Machine-learning estimates, not calculations

We ran estimated HSE06 on an aluminum–tungsten defect pair (AlZr–WZr) in ordered Hf$_{0.5}$Zr$_{0.5}$O$_{2}$ (space group Pc, no. 7) (modeled as an ordered alloy) (remark: shallow levels aren't counted) and found that its (4-/5-) transition level above the valence band is 5.45 eV.
We ran surrogate HSE06 on interstitial bromine (Br$_{i}$) diffusion in diamond-cubic Si (q = -1) and found that its migration barrier is 1.21 eV.
We ran ML-HSE06 on a calcium–gallium defect pair (CaSi–GaSi) in zinc-blende Si$_{0.5}$Ge$_{0.5}$ (space group F$\bar{4}$3m, no. 216) (modeled as an ordered alloy) and found that its binding energy of the complex (Ca$_{Si}^{-}$ + Ga$_{Si}^{-}$ -> (Ca$_{Si}$-Ga$_{Si}$)$^{2-}$, > 0 is attractive) is -0.19 eV.
When a cadmium–niobium defect pair (CdHf–NbHf) in o-HfO$_{2}$ (space group Pca2$_{1}$, no. 29) is calculated with surrogate HSE06 (remark: shallow levels aren't counted), the donor ionization energy (+/0) is 5.14 eV.
We ran ML-estimated HSE06 on a calcium–molybdenum defect pair (CaGa–MoGa) in hexagonal GaN and found that its binding energy of the complex (Ca$_{Ga}^{-}$ + Mo$_{Ga}^{0}$ -> (Ca$_{Ga}$-Mo$_{Ga}$)$^{-}$, > 0 is attractive) is 0.19 eV.
When a zirconium–chromium defect pair (Zr$_{Si}$–Cr$_{i}$) in α-quartz SiO$_{2}$ is calculated with ML-HSE06, the binding energy of the complex (Zr$_{Si}^{0}$ + Cr$_{i}^{0}$ -> (Zr$_{Si}$-Cr$_{i}$)$^{0}$, > 0 is attractive) is 0.64 eV.
When a carbon–germanium defect pair (CO–GeGa) in beta-Ga$_{2}$O$_{3}$ (space group C2/m, no. 12) is calculated with ML-estimated HSE06 (remark: shallow levels aren't counted), the acceptor ionization energy (0/-) is 3.26 eV.
When Li on Ge's site next to Li on Ge's site in rutile GeO2 (space group P42/mnm) is calculated with surrogate HSE06, the binding energy of the complex (Li$_{Ge}^{-}$ + Li$_{Ge}^{0}$ -> (Li$_{Ge}$-Li$_{Ge}$)$^{-}$, > 0 is attractive) is 2.15 eV.
When interstitial nitrogen (N$_{i}$) diffusion in 4H-SiC (q = +1) is calculated with estimated HSE06, the migration barrier is 2.57 eV.
When interstitial hydrogen (H$_{i}$) diffusion in bixbyite In$_{2}$O$_{3}$ (q = +1) is calculated with ML-estimated HSE06, the migration barrier is 0.79 eV.
When Lu on B's site next to O on N's site in h-BN (space group P63/mmc) is calculated with ML-predicted HSE06, the binding energy of the complex (Lu$_{B}^{-}$ + O$_{N}^{0}$ -> (Lu$_{B}$-O$_{N}$)$^{-}$, > 0 is attractive) is 3.34 eV.
We ran surrogate HSE06 on a sodium–cobalt defect pair (Na$_{Sn}$–Co$_{i}$) in α-SnO (space group P4/nmm, no. 129) and found that its binding energy of the complex (Na$_{Sn}^{-}$ + Co$_{i}^{2+}$ -> (Na$_{Sn}$-Co$_{i}$)$^{+}$, > 0 is attractive) is 0.84 eV.
When a beryllium–lithium defect pair (Be$_{Al}$–Li$_{i}$) in wurtzite AlN is calculated with ML-HSE06 (remark: shallow levels aren't counted), the donor ionization energy (+/0) is 5.31 eV.
We ran ML-HSE06 on a niobium–niobium defect pair (NbZr–NbZr) in baddeleyite (ZrO$_{2}$) and found that its binding energy of the complex (Fermi energy at the conduction band edge, > 0 is attractive) is -0.1 eV.
We ran ML-predicted HSE06 on a nitrogen–vacancy defect pair (NS–VMo) in 2H-MoS$_{2}$ (space group P6$_{3}$/mmc, no. 194) (remark: shallow levels aren't counted) and found that its (-/2-) double acceptor level above the valence band is 0.9 eV.
We ran ML-estimated HSE06 on a lanthanum–cobalt defect pair (La$_{Ca}$–Co$_{i}$) in alpha-CaF$_{2}$ (remark: shallow levels aren't counted) and found that its acceptor ionization energy (0/-) is 9.38 eV.
We ran ML-predicted HSE06 on a boron–boron defect pair (BAl–BAl) in alpha-Al$_{2}$O$_{3}$ and found that its binding energy of the complex (B$_{Al}^{0}$ + B$_{Al}^{+}$ -> (B$_{Al}$-B$_{Al}$)$^{+}$, > 0 is attractive) is 0.94 eV.
We ran ML-predicted HSE06 on an arsenic–sodium defect pair (AsO–NaZn) in wurtzite ZnO and found that its binding energy of the complex (As$_{O}^{0}$ + Na$_{Zn}^{-}$ -> (As$_{O}$-Na$_{Zn}$)$^{-}$, > 0 is attractive) is 0.12 eV.
When interstitial sulfur (S$_{i}$) diffusion in β-Si$_{3}$N$_{4}$ (q = +2) is calculated with estimated HSE06, the migration barrier is 0.72 eV.
When an antimony–silicon defect pair (SbGa–SiGa) in zinc-blende GaAs (space group F$\bar{4}$3m, no. 216) is calculated with surrogate HSE06, the binding energy of the complex (Fermi energy at mid-gap, > 0 is attractive) is -0.56 eV.
We ran estimated HSE06 on a nitrogen–fluorine defect pair (N$_{Ge}$–F$_{i}$) in alpha-Ge and found that its binding energy of the complex (N$_{Ge}^{+}$ + F$_{i}^{-}$ -> (N$_{Ge}$-F$_{i}$)$^{0}$, > 0 is attractive) is 1.13 eV.
When Ti on La's site next to interstitial Co in hexagonal La2O3 (space group P-3m1) is calculated with ML-estimated HSE06 (remark: shallow levels aren't counted), the (3+/2+) triple donor level above the valence band is 2.29 eV.
We ran surrogate HSE06 on Si on Ga's site next to Ta on Zn's site in InGaZnO4 (space group P2/m) (an ordered alloy) (remark: shallow levels aren't counted) and found that its (3+/2+) triple donor level above the valence band is 2.44 eV.
When a carbon–sodium defect pair (C$_{Se}$–Na$_{i}$) in zinc-blende ZnSe is calculated with estimated HSE06 (remark: shallow levels aren't counted), the (0/-) acceptor level below the conduction band is 1.74 eV.
When a silicon–yttrium defect pair (SiS–YZn) in zinc-blende ZnS is calculated with ML-predicted HSE06, the binding energy of the complex (Si$_{S}^{0}$ + Y$_{Zn}^{+}$ -> (Si$_{S}$-Y$_{Zn}$)$^{+}$, > 0 is attractive) is 0.33 eV.
We ran ML-estimated HSE06 on a manganese–lithium defect pair (Mn$_{Al}$–Li$_{i}$) in rhombohedral perovskite AlLaO$_{3}$ and found that its binding energy of the complex (Mn$_{Al}^{3+}$ + Li$_{i}^{+}$ -> (Mn$_{Al}$-Li$_{i}$)$^{4+}$, > 0 is attractive) is -0.27 eV.
We ran surrogate r2SCAN on interstitial arsenic (As$_{i}$) diffusion in wurtzite BeO (q = +5) and found that its migration barrier is 3.47 eV.
When vacancy-mediated sodium diffusion on the indium sublattice in zinc-blende InP (q = -5) is calculated with estimated r2SCAN, the migration barrier is 1.69 eV.
When interstitial antimony (Sb$_{i}$) diffusion in zinc-blende GaP (q = +1) is calculated with estimated r2SCAN, the migration barrier is 0.89 eV.
We ran estimated r2SCAN on interstitial manganese (Mn$_{i}$) diffusion in zircon-type HfSiO$_{4}$ (q = +3) and found that its migration barrier is 0.65 eV.
When an oxygen–zinc defect pair (OS–ZnW) in tungstenite (WS$_{2}$) (space group P6$_{3}$/mmc, no. 194) is calculated with surrogate HSE06 (remark: shallow levels aren't counted), the (-/2-) double acceptor level above the valence band is 0.69 eV.
We ran ML-predicted HSE06 on an aluminum–sulfur defect pair (AlSc–SO) in cubic Sc$_{2}$O$_{3}$ (remark: shallow levels aren't counted) and found that its (4+/2+) transition level above the valence band is 1.55 eV.